# ML estimates for known or invented materials (not calculations)

Formula  Symmetry  Case  Functional  Remark  Result
Na4CuAgAs2  C2/m  (111) surface  ML-r2SCAN  -  ionization energy 3.2 eV
film of ScCo on AlN(10-10)  -  -  ML-r2SCAN  -  interface energy 1.7 J/m²
CaP10Si7  No. 1  native Si interstitial, under the most favorable growth conditions for the defect  ML-r2SCAN with HSE06 band edges  further charges may be stable  formation energy with Fermi level in mid gap 0.2 eV
monolayer BiOBr/Ti(0001)  -  -  ML-r2SCAN+rVV10  -  unrelaxed work of separation 2.5 J/m²
tetragonal InGaAs2(100) [zincblende (110)]/monoclinic Ga2O3(100) stack, coincidence cell 2  -  -  ML-r2SCAN+rVV10 with HSE06 band edges  -  valence offset (film less substrate) 3.0 eV
monolayer ZrS2/Cd(0001)  -  -  ML-r2SCAN+rVV10  -  unrelaxed work of separation 0.6 J/m²
AlCdCo2  No. 225  (111) surface  ML-r2SCAN+rVV10  -  work function 4.2 eV
AgCsSe3Zr  No. 63  (130) surface  ML-r2SCAN+rVV10  -  ionization energy 4.5 eV
monolayer antimonene/Nb(100)  -  -  ML-r2SCAN+rVV10 with HSE06 band edges  this method failed a lab check  electron barrier 1.2 eV
CoLa2Ru3Si4  No. 115  -  ML-r2SCAN  -  estimated band gap 0.0 eV
monolayer PtTe2/TaC(100)  -  -  ML-r2SCAN+rVV10  -  unrelaxed work of separation 1.0 J/m²
CrCuAg3Te4  I-42m  -  ML-r2SCAN+rVV10  without LO-TO splitting  highest zone-center phonon 231 cm⁻¹
amorphous antimony-phosphorus-tellurium (20 at.% Sb, 9 at.% P and 71 at.% Te)  -  -  ML-r2SCAN with HSE06's shift  a learned potential made the glass; this method failed a lab check  estimated Tauc gap 0.5 eV
a-SiYAlZrOxNy (Si:Y:Al:Zr = 45:30:18:7, O:N = 70:30)  -  -  ML-r2SCAN+rVV10  a learned potential made the glass  density 3.8 g/cm³
BeMg2Te4Zn  No. 82  -  ML-r2SCAN+rVV10  -  hole mass 0.7 m_e
Al4H7  No. 215  -  ML-r2SCAN  -  bulk modulus 44 GPa